These calculated values have been blurred a little, so none is exact

{"formula": "wurtzite gallium nitride", "sg": "P6₃mc, no. 186", "case": "Mg–P defect pair (Mg_{Ga}–P_{N})", "xc": "approximate HSE", "remark": "Mg_Ga–P_N can rearrange into a lower defect", "ε(-/0) − E_v [eV]": 1.01}
{"formula": "β-gallium oxide", "case": "C–Cl defect pair (C_{O}–Cl_{O})", "xc": "approximate HSE", "binding energy of the complex (C_{O}′′ + Cl_{O}• -> (C_{O}-Cl_{O})′, positive if bound) [eV]": 1.4}
{"formula": "monoclinic hafnium oxide", "case": "N–N defect pair (Nᵢ–Nᵢ)", "xc": "approximate HSE", "remark": "the host may rearrange around N_i–N_i(-4); N_i–N_i(-4) may not be converged", "ε(4-/2-) − E_v [eV]": 3.77}
{"formula": "alpha-quartz GeO2", "sg": "P3121", "case": "Al on Ge's site next to Hf on Ge's site", "xc": "approximate HSE", "remark": "the host may rearrange around Al_Ge–Hf_Ge(+1)", "binding energy of the complex (Fermi level at the host's own trapped hole's level, positive if bound) [eV]": 0}
{"formula": "h-boron nitride", "sg": "P6₃/mmc, no. 194", "case": "vacancy–H defect pair (V_{B}–Hᵢ)", "xc": "approximate HSE", "remark": "v_B can rearrange into a lower defect", "binding energy of the complex (V_{B}′ + Hᵢ• -> (V_{B}-Hᵢ)×, positive if bound) [eV]": 3.77}
{"formula": "zinc-blende ZnSe", "sg": "F4̄3m, no. 216", "case": "Ta hopping between interstitial positions, 2+ charge state, unpaired electrons: 3", "xc": "approximate r²SCAN", "remark": "If the spin changes on the way, to 1 unpaired electrons, the barrier in r2SCAN could be as low as 1.30 eV", "energy barrier for three-dimensional migration [eV]": 1.79}
{"formula": "rhombohedral perovskite lanthanum aluminate", "case": "Ca–vacancy defect pair (Ca_{La}–V_{O})", "xc": "approximate HSE", "binding energy of the complex (Ca_{La}′ + V_{O}× -> (Ca_{La}-V_{O})′, positive if bound) [eV]": 0.13}
{"formula": "wurtzite beryllium oxide", "sg": "P6₃mc, no. 186", "case": "F–vacancy defect pair (F_{O}–V_{Be})", "xc": "approximate HSE", "ε(-/0) − E_v [eV]": 1.38}
{"formula": "monoclinic ordered Hf₀.₅Zr₀.₅O₂", "sg": "Pc, no. 7", "case": "N–W defect pair (N_{O}–W_{Hf}), ordered alloy phase", "xc": "approximate HSE", "remark": "the host may rearrange around N_O–W_Hf(+7); N_O–W_Hf(+7) may not be converged; the host may rearrange around N_O(+5); N_O(+5) may not be converged; a level of N_O–W_Hf may be missing", "binding energy of the complex (N_{O}••••• + W_{Hf}•• -> (N_{O}-W_{Hf})•••••••, positive if bound) [eV]": -1.09}
{"formula": "4H-SiC", "sg": "P63mc", "case": "N on C's site next to O on C's site", "xc": "approximate HSE", "binding energy of the complex (N_{C}• + O_{C}• -> (N_{C}-O_{C})••, positive if bound) [eV]": -0.43}
{"formula": "zinc-blende gallium arsenide", "case": "Sn–vacancy defect pair (Sn_{Ga}–V_{As})", "xc": "approximate HSE", "remark": "Sn_Ga–v_As(-1) can rearrange into a lower defect; Sn_Ga–v_As can rearrange into a lower defect; v_As can rearrange into a lower defect", "binding energy of the complex (Sn_{Ga}• + V_{As}′ + e⁻ -> (Sn_{Ga}-V_{As})′, positive if bound) [eV]": 1.51}
{"formula": "TiN", "sg": "Fm-3m", "case": "Mn migration by the vacancy mechanism, rock-salt, on Ti's site, paired with a vacancy of Ti", "xc": "approximate r²SCAN", "energy barrier for three-dimensional migration [eV]": 3.5}
{"formula": "wurtzite aluminum nitride", "sg": "P6₃mc, no. 186", "case": "Ca–vacancy defect pair (Ca_{Al}–V_{N})", "xc": "approximate HSE", "binding energy of the complex (Ca_{Al}′ + V_{N}• -> (Ca_{Al}-V_{N})×, positive if bound) [eV]": 1.83}
{"formula": "diamond-cubic Ge", "sg": "Fd-3m", "case": "Bi on Ge's site next to P on Ge's site", "xc": "approximate HSE", "binding energy of the complex (neutral defects, positive if bound) [eV]": 0.67}
{"formula": "diamond cubic Si", "sg": "Fd-3m", "case": "Al on Si's site next to interstitial C", "xc": "approximate HSE", "remark": "Al_Si–C_i can rearrange into a lower defect", "binding energy of the complex (neutral defects, positive if bound) [eV]": 1.13}
{"formula": "α-quartz silica", "case": "Mg–F defect pair (Mg_{Si}–Fᵢ)", "xc": "approximate HSE", "remark": "Mg_Si–F_i(+1) can rearrange into a lower defect; the host may rearrange around Mg_Si–F_i(+1); Mg_Si–F_i(0) can rearrange into a lower defect; Mg_Si–F_i can rearrange into a lower defect", "ε(0/+) − E_v [eV]": 1.63}